Machine-learning estimates, not calculations

Crystal, Space group, System, Functional, Remark, Result
wurtzite AlN, -, Ga_N substitutional defect in the first coordination shell of In at a site normally held by Al, ML-estimated HSE06, shallow levels aren't counted, transition level above valence band (+4/+3) 0.9 eV
zinc-blende ZnSe, F-43m, Ba_Zn-F_i pair, surrogate HSE06, shallow levels aren't counted, transition level above valence band (+1/0) 0.13 eV
α-Al2O3, -, Fe at an interstitial site directly beside Cu at an interstitial site, estimated HSE06, shallow levels aren't counted, thermodynamic charge transition level (+1/-1) from the valence band 7.06 eV
silicon, -, "extra, interstitial Cu atom next to a Na atom at an interstitial site", ML-estimated HSE06, shallow levels aren't counted, transition level above valence band (+1/0) 0.95 eV
monoclinic ZrO2, P21/c, Zn substituting for Zr and Fe at an interstitial site side by side, estimated HSE06, shallow levels aren't counted, "+2/+1 level, VBM-referenced 0.58 eV"
HfZrO4, Pc, "nearest-neighbor pair of a La_Zr substitution and substitutional cadmium on the zirconium sublattice, an ordered alloy", ML-HSE06, shallow levels aren't counted, thermodynamic +1/0 level above the valence band 0.62 eV
4H-SiC, -, Ti-on-C substitution paired with the Cr interstitial at nearest-neighbour distance, ML-estimated HSE06, shallow levels aren't counted, transition level above valence band (+1/0) 2.24 eV
diamond-cubic Ge, -, first-neighbour pair formed by the Zn_Ge substitutional defect and Au on the Ge sublattice, ML-estimated HSE06, shallow levels aren't counted, energy of the 0/-1 transition above the valence band top 0.13 eV
wurtzite GaN, -, Cu_i-N_i complex, ML-predicted HSE06, shallow levels aren't counted, (+1/0) level measured from the valence band maximum 1.8 eV
β-Si3N4, -, Ta on Si's site next to Zn on Si's site, ML-estimated HSE06, shallow levels aren't counted, ε(+1/0) above the valence band maximum 0.23 eV
bixbyite In2O3, -, Ba on the In sublattice with the S-on-O substitution as its nearest neighbour, surrogate HSE06, shallow levels aren't counted, (+1/-1) level measured from the valence band maximum 2.1 eV
alpha-quartz GeO2, P3121, C atom occupying an O site paired with Mn on the Ge site, ML-HSE06, shallow levels aren't counted, transition level above valence band (-1/-2) 5.23 eV
monoclinic HfO2, P21/c, Re replacing a Hf atom beside substitutional Be on the Hf sublattice, ML-HSE06, shallow levels aren't counted, transition level above valence band (+1/0) 2.52 eV
C-type Y2O3, -, one Ta atom in place of a host Y atom directly beside a vacancy on the Y sublattice, ML-predicted HSE06, shallow levels aren't counted, E(+2/-1) − E_VBM 1.36 eV
rock-salt MgO, -, Al atom occupying a Mg site paired with Sn on the Mg site, surrogate HSE06, shallow levels aren't counted, transition level above valence band (0/-1) 6.24 eV
"hafnon, HfSiO4", -, Ag on the Hf sublattice immediately neighbouring F at a site normally held by O, ML-predicted HSE06, shallow levels aren't counted, location of ε(-2/-4) above the valence band edge 6.53 eV